Values estimated by a neural network for real and hypothetical materials.

1. Pa3Fe2Si4 (No. 12): ML-r²SCAN estimated Eg 0.00 eV
2. ZnAl4As3NSe (No. 12): ML-r²SCAN estimated Eg 1.10 eV
3. MgZn2B12Ir24C6 (No. 10): ML-r²SCAN estimated Eg 0.00 eV
4. Ba9PuV7Sn7N24 (No. 38): ML-r²SCAN estimated Eg 0.31 eV